Surrogate-model predictions

[ML-predicted r²SCAN+rVV10] TaAs₂ (20-1) (C2/m) deposited on Nb (110) (Im-3m): work per unit area to separate the interface into two free surfaces = 4.32 J/m2
[ML-predicted r²SCAN+rVV10] Ag(001) on Nb2C(01−11) (anti-CdI2 structure) (remark: this method has passed no lab check, and failed one on pairs that react): reversible work per unit area to separate the interface into two free surfaces = 2.39 J/m2
[ML-predicted r²SCAN+rVV10] TaAs (103) (I4₁md) deposited on LuPd (100) (Pm-3m): work per unit area to separate the interface into two free surfaces = 3.05 J/m2
[ML-predicted r²SCAN+rVV10] Ti₃AlC (100) (Pm-3m) deposited on YB₄ (100) (P4/mbm): work per unit area to separate the interface into two free surfaces = 2.74 J/m2
[ML-predicted r²SCAN+rVV10] In₆WO₁₂ (11-20) (R-3) deposited on SrHCl (001) (P4/nmm): work per unit area to separate the interface into two free surfaces = 0.53 J/m2
[ML-predicted r²SCAN+rVV10] Ni₃Sn₄ (20-1) (C2/m) deposited on CdCl₂ (0001) (R-3m) (remark: this method failed a lab check: work of separation): work per unit area to separate the interface into two free surfaces = 0.32 J/m2
[ML-predicted r²SCAN+rVV10] Ni (100) (Fm-3m) deposited on InVO₄ (011) (Cmcm) (remark: this method failed a lab check: work of separation): work per unit area to separate the interface into two free surfaces = 1.8 J/m2
[ML-predicted r²SCAN+rVV10] Pt₂Ge (10-10) (P-62m) deposited on Al (110) (Fm-3m): work per unit area to separate the interface into two free surfaces = 3.51 J/m2
[ML-predicted r²SCAN+rVV10] F-43m NiMnSb(110) on Pm-3m ScPt3(100): work per unit area to separate the interface into two free surfaces = 3.5 J/m2
[ML-predicted r²SCAN+rVV10] CuS₂ (100) (Pa-3) deposited on ZnIn₂Se₄ (001) (I-4) (remark: this method failed a lab check: work of separation): work per unit area to separate the interface into two free surfaces = 0.57 J/m2
[ML-predicted r²SCAN+rVV10] P6/mmm YB2(10-11) on Pm-3m BaMoO3(111): work per unit area to separate the interface into two free surfaces = 3.19 J/m2
[ML-predicted r²SCAN+rVV10] P63/mmc ScTe(10-10) on Cmcm ScSi(010): work per unit area to separate the interface into two free surfaces = 0.72 J/m2
[ML-predicted r²SCAN+rVV10] SiSe₂ (110) (Ibam) deposited on TeO₃ (01-12) (R-3c): work per unit area to separate the interface into two free surfaces = 0.61 J/m2
[ML-predicted r²SCAN+rVV10] CuAl (10-1) (C2/m) deposited on RbTmS₂ (10-11) (R-3m) (remark: this method failed a lab check: work of separation): work per unit area to separate the interface into two free surfaces = 0.92 J/m2
[ML-predicted r²SCAN+rVV10] ZnSb₂O₆ (100) (P4₂/mnm) deposited on Rb₂HgO₂ (001) (I4/mmm): work per unit area to separate the interface into two free surfaces = 0.44 J/m2
[ML-predicted r²SCAN+rVV10] WN (10-10) (P-6m2) deposited on Bi₄Se₃ (0001) (R-3m): work per unit area to separate the interface into two free surfaces = 0.53 J/m2
[ML-predicted r²SCAN+rVV10] MnBi (10-10) (P6₃/mmc) deposited on HfB₁₂ (110) (Fm-3m): work per unit area to separate the interface into two free surfaces = 2.25 J/m2
[ML-predicted r²SCAN+rVV10] Co (100) (Fm-3m) deposited on NiAs (10-11) (P6₃/mmc): work per unit area to separate the interface into two free surfaces = 3.35 J/m2
[ML-predicted r²SCAN+rVV10] Rh₂P (100) (Fm-3m) deposited on Hf (0001) (P6₃/mmc): work per unit area to separate the interface into two free surfaces = 5.93 J/m2
[ML-predicted r²SCAN+rVV10] ThP (100) (Fm-3m) deposited on InGaSb₂ (001) (P-4m2) [zincblende (100)] (remark: this method failed a lab check: work of separation): work per unit area to separate the interface into two free surfaces = 1.13 J/m2
[ML-predicted r²SCAN+rVV10] ThIr₅ (0001) (P6/mmm) deposited on YRh₂ (111) (Fd-3m): work per unit area to separate the interface into two free surfaces = 5.86 J/m2
[ML-predicted r²SCAN+rVV10] Nb₄N₅ (001) (I4/m) deposited on Hf (10-10) (P6₃/mmc): work per unit area to separate the interface into two free surfaces = 4.35 J/m2
[ML-predicted r²SCAN+rVV10] TiIr₃ (100) (Pm-3m) deposited on YSi₂ (001) (I4₁/amd): work per unit area to separate the interface into two free surfaces = 6.69 J/m2
[ML-predicted r²SCAN+rVV10] ZrSi (001) (Cmcm) deposited on AgCoO₂ (0001) (P6₃/mmc) (remark: this method failed a lab check: work of separation): work per unit area to separate the interface into two free surfaces = 2.33 J/m2
[ML-predicted r²SCAN+rVV10] MgAl₂C₂ (0001) (P-3m1) deposited on La₂Pd₂O₅ (100) (P4₂/m): work per unit area to separate the interface into two free surfaces = 1.27 J/m2
[ML-predicted r²SCAN+rVV10] Pm-3m TbZn(110) on P63/mmc Ti2AlC(0001): work per unit area to separate the interface into two free surfaces = 3.14 J/m2
[ML-predicted r²SCAN+rVV10] LaAlO₃ (10−14) (rhombohedral perovskite structure) covered by Al (001) (remark: this method failed a lab check: a work of adhesion's change between two substrates): reversible work per unit area to separate the interface into two free surfaces = 1.27 J/m2
[ML-predicted r²SCAN+rVV10] LaZn₅ (10-10) (P6/mmm) deposited on Tc (10-11) (P6₃/mmc): work per unit area to separate the interface into two free surfaces = 3.56 J/m2
[ML-predicted r²SCAN+rVV10] ScPd₃ (110) (Pm-3m) deposited on ZnSiAs₂ (101) (I-42d) (remark: this method failed a lab check: work of separation): work per unit area to separate the interface into two free surfaces = 2.1 J/m2
[ML-predicted r²SCAN+rVV10] ZrB₂ (10-11) (P6/mmm) deposited on HfSiS (001) (P4/nmm): work per unit area to separate the interface into two free surfaces = 0.96 J/m2
[ML-predicted r²SCAN+rVV10] ErMg (110) (Pm-3m) deposited on ZnTe (110) (F-43m) (remark: this method failed a lab check: work of separation): work per unit area to separate the interface into two free surfaces = 1.63 J/m2
[ML-predicted r²SCAN+rVV10] CaSnO₃ (10-14) (R-3) deposited on La₂O₃ (110) (Ia-3): work per unit area to separate the interface into two free surfaces = 1.46 J/m2